ML-r2SCAN with HSE06 band edges predicts that interstitial Hf in Al4Hf3O12 (P-1) (in the growth that favours it most) (remark: further charges may be stable) has a formation energy with Fermi level in mid gap of 1.3 eV.
an ML model of the study of a defect (r2SCAN+rVV10, against HSE06's band edges, with one trapped carrier's self-interaction removed) gives H on Te's site in MgTe (P63/mmc) (remark: further charges may be stable) a defect's formation energy in mid-gap, under the growth that favours it of 1.6 eV.
ML-r2SCAN+rVV10 with HSE06 band edges gives rhombohedral Zr3O(10-11) deposited on tetragonal ThOTe(001) (remark: this method failed a lab check) an electron barrier of -0.2 eV.
ML-r2SCAN+rVV10 gives Hf–Zr–O–N glass (24.4 at.% Hf, 15 at.% Zr, 24.2 at.% O and 36.4 at.% N) (remark: a learned potential made the glass) a formation energy of -2.5 eV/atom.